# Estimates from a network trained on simulations for real and hypothetical materials (not simulated directly)

[ML-DFT (r2SCAN)] tetragonal ScFe₃Pd₄ (P4/mmm): Drude plasma energy ħΩ_p = 4.6 eV
[ML-DFT (r2SCAN)] Sr2NiRh2 (Pm): Drude plasma energy ħΩ_p = 2.9 eV
[ML-DFT (r2SCAN)] tetragonal CaFe₂Pd₂₀C₃ (I4/mmm): Drude plasma energy ħΩ_p = 2.8 eV
[ML-DFT (r2SCAN)] orthorhombic Cr₅HgBi₂S₁₀ (Cmmm): Drude plasma energy ħΩ_p = 1.8 eV